| Formula | Space group | Case | Functional | Remark | Result |
|---|---|---|---|---|---|
| HgZn4Si5As10 | C2 | - | ML-r2SCANh | - | high-frequency dielectric constant 10.8 |
| Y<sub>2</sub>CuSn<sub>4</sub>(120) surface | Amm2 | - | ML-r²SCAN | - | surface energy per unit area 0.87 J/m² |
| AuNi4Tb | F-43m, no. 216 | - | ML-r²SCAN | - | plasma energy ħω_p 3.17 eV |
| AuMo<sub>3</sub>Te<sub>3</sub> | P6<sub>3</sub>/m | neutral missing Te atom (v<sub>Te</sub>), Te-rich | ML-r²SCAN | - | formation energy 2.31 eV |
| UTc<sub>2</sub>Ni | I4/mmm | - | ML-r²SCAN | - | modulus of rigidity 52 GPa |
| NaBaZrF<sub>7</sub> | Pnma | - | ML-r²SCAN | - | effective mass of holes 19.6 m₀ |
| Cs<sub>3</sub>Ag<sub>2</sub>NiCl<sub>9</sub> | C2/m | - | ML-r2SCAN+U+rVV10 | - | estimated electronic band gap 0.00 eV |
| TaVB<sub>2</sub>C | P3m1 | - | ML-r2SCAN, quasi-harmonic to first order | - | direction-averaged linear expansion coefficient α<sub>L</sub>(300 K) computed with the r2SCAN functional 5.3 ppm/°C |
| Li<sub>3</sub>SmBr<sub>6</sub> | R-3 | - | ML-GW (G0W0@r2SCAN) | 4f levels left out | estimated electronic band gap 6.98 eV |
| crystalline TaVN<sub>2</sub> on an Al<sub>2</sub>O<sub>3</sub> substrate | - | - | ML-r²SCAN | a learned potential made the glass; this method failed a lab check | Φ<sub>m</sub>,eff 3.42 eV |
| melt-quenched amorphous Nb<sub>0.51</sub>Zr<sub>0.37</sub>Te<sub>0.12</sub>O<sub>x</sub> | - | - | ML-r2SCAN with HSE06's shift | a learned potential made the glass; this method failed a lab check | estimated Tauc-plot optical bandgap 4.10 eV |
| tetragonal SnO<sub>2</sub>(101) covered by TiSi<sub>2</sub>(010) [Fddd], lattice match 2 | - | - | ML-r2SCAN+rVV10 | this method failed a lab check | W<sub>sep</sub> 2.80 J/m² |
| melt-quenched amorphous lanthanum boron oxide (B/(La+B) = 0.08) | - | - | ML-r2SCAN with HSE06's shift | a learned potential made the glass; this method failed a lab check | estimated Tauc-plot optical bandgap 4.94 eV |
| RbPdSe(20-1) surface | C2/m | - | ML-r2SCAN+rVV10 | - | electron work function 2.89 eV |
| tetragonal SnO(001) with a bcc Cr(100) overlayer | - | - | ML-r2SCAN+rVV10 with HSE06 band edges | this method failed a lab check | electron Schottky barrier -0.06 eV |
| C9H10AsNO4 | P-1 | - | ML-HSE | - | estimated electronic band gap 4.20 eV |
| cubic FeS<sub>2</sub>(100) covered by cubic PdCu<sub>3</sub>(110) | - | - | ML-r2SCAN+rVV10 | this method failed a lab check | W<sub>sep</sub> 1.95 J/m² |
| Y<sub>12</sub>Cu<sub>3</sub>SiGe<sub>2</sub>Se<sub>6</sub> | Cm | - | ML-r²SCAN | - | estimated electronic band gap 0.00 eV |
| Y<sub>2</sub>AgAuO<sub>4</sub> | P-6m2 | evaluated at temperature T = 300 K | ML-r²SCAN | - | lattice contribution to thermal conductivity in the isotopically pure limit 12.2 W m-1 K-1 |
| Pd<sub>6</sub>Cu<sub>5</sub>Ga | Cmmm | neutral missing Ga atom (v<sub>Ga</sub>), Ga-rich | ML-r²SCAN | - | formation energy 2.88 eV |
| Am<sub>6</sub>MoO<sub>12</sub> | R-3 | - | ML-r²SCAN | - | estimated electronic band gap 0.00 eV |
| amorphous SiO<sub>2</sub>/HfO<sub>2</sub> stack with an oxide layer whose cations are 50% lanthanum and 50% europium | - | - | ML-r²SCAN | a learned potential made the glass; this method failed a lab check; the HfO2 is largely crystalline | V<sub>th</sub> shift -0.540 V |
| TbWRh4 | Pbam | - | ML-r²SCAN | without LO-TO splitting | highest-frequency Γ mode without LO–TO splitting 260 1/cm |
| InAsS | P3m1 | - | ML-r²SCAN | - | bulk modulus K 28.3 GPa |